According to ML-DFT (r2SCAN), AgRu2In3 (space group #123) has an elastic constant (C11) of 205 GPa.

According to ML-DFT (r2SCAN), YHfSi2 (space group Amm2) has an elastic constant (C11) of 212 GPa.

At the ML-DFT (r2SCAN) level, Ca2Pt3InSi4 (space group P-4m2) shows an elastic constant (C11) of 174 GPa.

According to ML-r2SCAN+rVV10 and r2SCAN, chalcopyrite zinc tin antimonide has an elastic constant (C11) of 73 GPa.

According to ML-DFT (r2SCAN), Ca3ScNb9Ge2Rh3 (space group P-3) has an elastic constant (C11) of 187 GPa.

At the ML-DFT (r2SCAN) level, Ti6Y18Ge3C6O8 (space group #12) shows an elastic constant (C11) of 221 GPa.

According to ML-DFT (r2SCAN), Sc2Sb (space group #12) has an elastic constant (C11) of 127 GPa.

According to ML-r2SCAN+U, BiRhMnO6 (space group #163) has an elastic constant (C11) of 273 GPa.

At the ML-DFT (r2SCAN) level, Ga4Te3 (space group #166) shows an elastic constant (C11) of 78 GPa.

According to ML-DFT (r2SCAN), CuGa5 (space group P21/m) has an elastic constant (C11) of 108 GPa.

According to ML-DFT (r2SCAN), Al4Sr9Ca3O16F4 (space group #89) has an elastic constant (C11) of 192 GPa.

At the ML-DFT (r2SCAN) level, CuNiSc2 (space group #123) shows an elastic constant (C11) of 159 GPa.

At the ML-DFT (r2SCAN) level, CaGa3Y2 (space group #25) shows an elastic constant (C11) of 119 GPa.

According to ML-DFT (r2SCAN), Ga2NbTaLa2 (space group #115) has an elastic constant (C11) of 100 GPa.

According to ML-DFT (r2SCAN), Pd2SnCo2TiHo5Dy5 (space group #140) has an elastic constant (C11) of 102 GPa.

According to ML-DFT (r2SCAN), Zr7Sr2 (space group #162) has an elastic constant (C11) of 96 GPa.

At the ML-r2SCAN+U+rVV10 level, indium tribromide (space group #148) shows an elastic constant (C11) of 41 GPa.

At the ML-DFT (r2SCAN) level, Bi2KSe3F (space group #11) shows an elastic constant (C11) of 54 GPa.

At the ML-DFT (r2SCAN) level, Hf6ZrCa (space group #123) shows an elastic constant (C11) of 139 GPa.

According to ML-DFT (r2SCAN), Al2PtLi2 (space group #225) has an elastic constant (C11) of 133 GPa.

According to ML-DFT (r2SCAN), YIrMg5 (space group P4/mmm) has an elastic constant (C11) of 100 GPa.

At the ML-r2SCAN+rVV10 level, BaCsPSe4 (space group #62) shows an elastic constant (C11) of 34 GPa.

According to ML-r2SCAN+rVV10, Pt3Ag2Cs4Cl12 (space group #123) has an elastic constant (C11) of 40 GPa.

According to ML-DFT (r2SCAN), Ca2BZnC (space group #123) has an elastic constant (C11) of 126 GPa.

At the ML-DFT (r2SCAN) level, SrGa2B2C (space group R3m) shows an elastic constant (C11) of 299 GPa.

According to ML-DFT (r2SCAN), lutetium lithium fluoride (space group #166) has an elastic constant (C11) of 147 GPa.

According to ML-DFT (r2SCAN), Sc2Ti2SiAuC2 (space group #166) has an elastic constant (C11) of 276 GPa.

According to ML-DFT (r2SCAN), CoBiSbO6 (space group #216) has an elastic constant (C11) of 264 GPa.

At the ML-DFT (r2SCAN) level, Ir4MnFe (space group #47) shows an elastic constant (C11) of 486 GPa.

At the ML-r2SCAN+U level, Bi15Ti4GaSr5 (space group #1) shows an elastic constant (C11) of 70 GPa.

According to ML-DFT (r2SCAN), Os2ErSi2 (space group #139) has an elastic constant (C11) of 302 GPa.

According to ML-DFT (r2SCAN), P3Ag2Pd (space group #123) has an elastic constant (C11) of 150 GPa.